Machine-learning estimates for materials that may not exist:

Within ML-r2SCAN with HSE06 band edges, a Ga_Ge center in BaAl2Ge2O8 feldspar (remark: further charges may be stable) is found to have an acceptor ionization energy (1−/0) of 2.13 eV. YSiS (P4/nmm) was studied in ML-hybrid DFT (HSE06), where its predicted bandgap energy equals 0.00 eV.